Surrogate-model predictions

P21/c BaO2H2(001) on R-3m RbDyS2(0001) by estimated r2SCAN+rVV10 => work of separation 0.63 J/m²
monoclinic TaSe3(001) on top of fcc Ag(111) by estimated r2SCAN+rVV10 => work of separation 1.01 J/m²
CuAu(101) on GeO2(101) (rutile structure) by estimated r2SCAN+rVV10 (remark: this method failed a lab check: a work of adhesion's change between two substrates) => work of separation 1.04 J/m²
bcc Mo(100) on top of rhombohedral Ba2BiSbO6(01-12) by estimated r2SCAN+rVV10 (remark: this method failed a lab check: work of separation) => work of separation 1.14 J/m²
tetragonal GeO2(100) on top of matlockite-type PbBrF(001) by estimated r2SCAN+rVV10 => work of separation 0.2 J/m²
Fm-3m Cs2GeF6(111) on Fm-3m CaTe(100) by estimated r2SCAN+rVV10 => work of separation 0.16 J/m²
Pm-3n Mo3Ga(110) on P42/nmc HfO2(100) by estimated r2SCAN+rVV10 (remark: this method failed a lab check: work of separation) => work of separation 2.17 J/m²
bcc V(100) on top of CrB-type TaB(111) by estimated r2SCAN+rVV10 => work of separation 4.97 J/m²
hexagonal SrAg5(11-21) on top of hcp Os(0001) by estimated r2SCAN+rVV10 => work of separation 2.9 J/m²
P6/mmm YSi2(10-11) on P63mc AlN(11-20) by estimated r2SCAN+rVV10 (remark: this method failed a lab check: work of separation) => work of separation 1.47 J/m²
orthorhombic K2S3(100) on top of orthorhombic Ca2Si(011) by estimated r2SCAN+rVV10 => work of separation 1.62 J/m²
Pm-3m LuMg(100) on F-43m BN(100) by estimated r2SCAN+rVV10 (remark: this method failed a lab check: work of separation) => work of separation 5.15 J/m²
Pm-3m PaIr3(110) on P-6m2 TaN(11-20) by estimated r2SCAN+rVV10 => work of separation 4.55 J/m²
hexagonal Hf(0001) on top of cubic LaTe(100) by estimated r2SCAN+rVV10 => work of separation 1.78 J/m²
tetragonal Sn(100) on top of cubic RhSi(100) by estimated r2SCAN+rVV10 => work of separation 1.54 J/m²
C15 ScNi2(100) on top of orthorhombic W2C(111) by estimated r2SCAN+rVV10 => work of separation 4.51 J/m²
columbite CaNb2O6(100) on top of orthorhombic Au2O3(010) by estimated r2SCAN+rVV10 => work of separation 1.33 J/m²
R-3m NaLuS2(0001) on R-3m RbHoO2(10-14) by estimated r2SCAN+rVV10 => work of separation 0.72 J/m²
Cu3Au(111) on top of rock salt-type ScN(001) by estimated r2SCAN+rVV10 (remark: this method failed its lab check) => work of separation 1.45 J/m²
orthorhombic AgCuS(110) on top of cubic GaAs(110) by estimated r2SCAN+rVV10 => work of separation 0.61 J/m²
β-Mo2N(101) on top of B2 TiTc(100) by estimated r2SCAN+rVV10 => work of separation 6.16 J/m²
rhombohedral Ba2PCl(01-12) on top of cubic BaO(100) by estimated r2SCAN+rVV10 => work of separation 0.45 J/m²
orthorhombic Cu3Ge(100) on top of hexagonal Nb2GaC(0001) by estimated r2SCAN+rVV10 => work of separation 4.2 J/m²
MAX-phase Ti2AlN(0001) on top of cubic ScPt3(100) by estimated r2SCAN+rVV10 => work of separation 5.83 J/m²
oP10-CrB4(100) on top of defect chalcopyrite ZnIn2Se4(100) by estimated r2SCAN+rVV10 (remark: this method failed a lab check: work of separation) => work of separation 1.91 J/m²
monoclinic NbSb2(20-1) on top of δ-NbN(100) by estimated r2SCAN+rVV10 => work of separation 1.3 J/m²
Pm-3m NbIr3(100) on Fm-3m YB12(111) by estimated r2SCAN+rVV10 => work of separation 5.89 J/m²
bcc Ta(110) on top of orthorhombic ZrSi(001) by estimated r2SCAN+rVV10 => work of separation 3.63 J/m²
orthorhombic Ru4Si3(010) on top of MAX-phase Ti2AlN(0001) by estimated r2SCAN+rVV10 => work of separation 5.34 J/m²
anti-ThCr2Si2-type Gd2BiO2(103) on top of rhombohedral KLaO2(10-14) by estimated r2SCAN+rVV10 (remark: this method failed a lab check: work of separation) => work of separation 0.92 J/m²
cubic ScAl3(100) on top of hexagonal Cd(10-10) by estimated r2SCAN+rVV10 => work of separation 1.61 J/m²
Pt(001) on Mo2N(001) (anti-anatase structure) by estimated r2SCAN+rVV10 (remark: this method has passed no lab check, and failed one on pairs that react) => work of separation 4.2 J/m²